{"compound": "ordered LaI2.5Cl0.5", "space_group": "No. 130", "system": "calculated at 300 K", "method": "ML-r²SCAN+rVV10", "isotopically pure lattice thermal conductivity [W/(m K)]": 0.80}